Neither calculated nor measured, every value below is a machine-learned model's estimate of what the named method would find. Some random noise has been added.

Note that the ML-estimated HSE06 pair binding energy (neutral charge states, negative if unbound) for an added Ti atom on top of the layer immediately neighbouring a single C atom replacing Se in monolayer WSe2 is about 3.2 eV.
ML-estimated HSE06 predicts the neutral complex binding energy for Nb at an interstitial site and Br at a site normally held by Te side by side in zinc-blende ZnTe to be 0.0 eV.
ML-estimated HSE06 predicts the neutral-pair binding energy (positive when the pair is more stable than its separate neutral parts) for the first-neighbour pair formed by a single Cl interstitial and Ge at a site normally held by Mo in bulk 2H-MoS2 to be 0.7 eV.
Question: For bixbyite Y2O3 containing the B interstitial and a single La atom replacing Y as nearest neighbours, what is the pair binding strength (energy by which the neutral pair lies below its separate neutral constituents) in ML-estimated HSE06? Answer: 1.3 eV.
The short answer is that the ML-estimated HSE06 defect-defect binding energy for a pair of adjacent defects in CdTe (F-43m) comprising an interstitial F atom and an extra Mn atom between lattice sites (remark: all defects neutral) is 2.1 eV.
Here the neutral-pair binding energy (positive when the pair is more stable than its separate neutral parts) for the Li_i defect in the first coordination shell of N at an interstitial site in zinc-blende CdTe is given by ML-estimated HSE06 as 2.01 eV.
ML-estimated HSE06 neutral-pair binding energy for a single Cu atom replacing Zr with Sb on the Si sublattice as its nearest neighbour in zircon, ZrSiO4: 4.9 eV.
With the ML-estimated HSE06 functional, the binding energy (cost of moving the two defects far apart, all species neutral) for a single O vacancy and the Pt_i defect in adjacent positions in the rhombohedral LaAlO3 lattice works out to about 5.1 eV.
Property: binding energy (separated minus paired, all defects neutral); system: the Br-on-As substitution adjacent to Li at a site normally held by Ga in GaAs; ML-estimated HSE06 value: 2.7 eV.
With the ML-estimated HSE06 functional, the pair stabilization energy (energy saved by combining two neutral defects into a neutral complex) for interstitial Cl as a nearest neighbour of Mo at an interstitial site in zinc-blende CdTe works out to about 1.07 eV.
Within the ML-estimated HSE06 approximation, the binding energy (cost of moving the two defects far apart, all species neutral) for Si substituting for Ge in the first coordination shell of interstitial Hf in GeO2 (P42/mnm) takes the value 0.80 eV.
If you need the binding energy (cost of moving the two defects far apart, all species neutral) for Pd at an interstitial site in the first coordination shell of S at a site normally held by O in HfZrO4, ML-estimated HSE06 gives about 0.8 eV.
ML-estimated HSE06 predicts the defect-pair binding energy (all species neutral, positive for attraction) for a single Ga atom replacing W and an adsorbed B atom in adjacent positions in the monolayer WSe2 lattice to be 3.12 eV.
When the nearest-neighbour pair of the S-on-C substitution and the Nb interstitial in 3C-SiC (remark: all defects neutral) is treated with ML-estimated HSE06, the pairwise binding energy is 0.4 eV.
Result for interstitial Co adjacent to Cu substituting for Zr in zircon, ZrSiO4, ML-estimated HSE06 level, binding energy (energy released when two neutral defects form a neutral pair): about 6.82 eV.
Property: pair dissociation energy (energy needed to split the neutral pair into isolated neutral defects); system: the Se_O substitutional defect adjacent to a single Y atom replacing Ge in rutile GeO2; ML-estimated HSE06 value: 0.12 eV.
If you need the binding energy (energy released when two neutral defects form a neutral pair) for Cd occupying one Si site and a vacant Si site on neighbouring sites in SiO2 (P3221), ML-estimated HSE06 gives 3.4 eV.
